# Neural-network predictions (not simulated directly)

ScF₃ (100) with a RbF (100) overlayer by ML-r2SCAN+rVV10 with HSE06 band edges → valence band offset E_v(RbF) − E_v(ScF₃) 2.11 eV
La₂SiO₅ (100) with a MgH₂ (100) overlayer by ML-r2SCAN+rVV10 with HSE06 band edges → valence band offset E_v(MgH₂) − E_v(La₂SiO₅) 0.75 eV